As2Se2O(1 0 0) surface in Pnma; ML-r2SCAN+rVV10; valence band maximum below the vacuum level: 5.42 eV
ZrSi5O12(2 0 1) surface in Cmmm; ML-r²SCAN; valence band maximum below the vacuum level: 7.45 eV
RbGeON(1 2 0) surface in Pca21; ML-r2SCAN+rVV10; valence band maximum below the vacuum level: 3.48 eV
Li2PbCl4(1 1 0) surface in I-42d; ML-r²SCAN; valence band maximum below the vacuum level: 7.38 eV
Sc2SnTe4(1 0 0) surface in Pnma; ML-r²SCAN; valence band maximum below the vacuum level: 4.87 eV
Zn2AlSbS2(2 2 1) surface in Cmc21; ML-r²SCAN; valence band maximum below the vacuum level: 5.51 eV
AgInSe2 in I-42d, (110) surface; ML-r2SCAN+rVV10; valence band maximum below the vacuum level: 5.82 eV
ZnF2(1 2 1) surface in Pbca; ML-r²SCAN; valence band maximum below the vacuum level: 8.41 eV